Estimates, from a fitted model

Table. ML-estimated thermionic work function [electronvolts].
ScPSe4 = 5.27
RbAgSe = 3.52
O0.01Se0.99 = 4.81
La2Cu = 2.84
AlO = 4.52
GdNdO3 = 3.85
SrP6 = 4.25
SnH6CNF3 = 4.92
ZrS0.2Se1.8 = 5.31
CuSn3O (Cmcm) = 4.49
BaFe1.8Co0.2P2 = 3.27
ZrS1.1O0.9 = 4.67
In2Fe (Fddd) = 4.19
Zn0.99Sn1.01N2 = 4.89
Cu0.83Bi0.17 = 4.41
CoPSe3 = 5.13
Li2SrGe = 2.61
Rb3P = 2.02
Tm2MgSi2 = 3.64
La0.11Sr0.89B6 = 2.93
BaRu = 2.19
Rb6Bi8Te10Se6S5 = 4.05
Hf0.05Zr0.95S2 = 5.21
Na2ScFe2P3 = 2.83